Formula; Symmetry; Theory; Remark; Result
Re3Os/a-ZrO2 gate stack; -; ML-r²SCAN; a learned potential made the glass; unrelaxed work of separation 2.7 J/m^2
Fe2CuGe2 contact on Si(111), with interfacial Sc; -; ML-r2SCAN with HSE06 band edges; this method failed a lab check; electron injection barrier 0.3 eV
Pd5 Se1 Sr2; Pbam; ML-r²SCAN; -; estimated Eg 0.0 eV
Td-MoTe2/1L MoSi2N4 junction; -; ML-r2SCAN+rVV10; -; unrelaxed work of separation W_sep 0.3 J/m^2